InAlAs (In content 50%)/CdS interface (substrate: InP(001)) by ML-HSE06 + spin-orbit coupling (remark: this method failed a lab check) => hole barrier from the first layer into the second 1.15 eV
In0.125Al0.8125Ga0.0625Sb/Cd0.875Mg0.125S0.6875Se0.3125 interface (substrate: GaSb(110)) by ML-HSE06 + spin-orbit coupling (remark: this method failed a lab check) => hole barrier from the first layer into the second 1.66 eV
In0.8125Ga0.1875As0.0625P0.9375/GaSb interface (substrate: GaSb(001)) by ML-HSE06 + spin-orbit coupling (remark: this method failed a lab check) => hole barrier from the first layer into the second -0.70 eV
GaAsSb (Sb content 81.25%)/InGaAs (In content 75%) interface (substrate: InP(110)) by ML-HSE06 + spin-orbit coupling (remark: this method failed a lab check) => hole barrier from the first layer into the second 0.62 eV